Estimated by a model fitted to DFT

## wurtzite GaN (space group P63mc), Sr on Ga's site next to interstitial Fe
estimated DFT-HSE06 results
binding energy of the complex ((Sr$_\text{Ga}$–Fe$_\text{i}$) (q = -1) from Sr$_\text{Ga}$ (q = -1) + Fe$_\text{i}$ (q = 0), positive means attraction): 0.33 eV

## monoclinic hafnium oxide, lithium at an interstitial site adjacent to nickel at an interstitial site (Li$_\text{i}$–Ni$_\text{i}$)
surrogate DFT-HSE06 results
binding energy of the complex ((Li$_\text{i}$–Ni$_\text{i}$) (q = -1) from Li$_\text{i}$ (q = 0) + Ni$_\text{i}$ (q = -1), positive means attraction): 0.74 eV

## w-aluminum nitride, calcium dopant on an aluminum site adjacent to a sodium dopant on an aluminum site (CaAl–NaAl)
ML-estimated DFT-HSE06 results
binding energy of the complex (neutral pair from neutral constituents, positive means attraction): 0.69 eV

## tetragonal zirconia, interstitial hafnium diffusion, charge state +2
ML-DFT-r2SCAN results
migration barrier: 2.12 eV

## diamond cubic silicon (space group Fd$\bar{3}$m), substitutional palladium atom adjacent to a substitutional sulfur atom (PdSi–SSi)
ML-estimated DFT-HSE06 results
binding energy of the complex ((Pd$_\text{Si}$–S$_\text{Si}$) (q = 0) from Pd$_\text{Si}$ (q = -1) + S$_\text{Si}$ (q = +1), positive means attraction): 1.72 eV

## SiC (space group F-43m), Mo migration by the vacancy mechanism, 3C, on Si's site, paired with a vacancy of Si, charge +1
ML-DFT-r2SCAN results
migration barrier: 4.92 eV

## α-Al2O3 (space group R-3c), Ga on Al's site next to La on Al's site
surrogate DFT-HSE06 results
remark: shallow levels aren't counted
double donor level (+2/+1) above E$_{v}$: 0.35 eV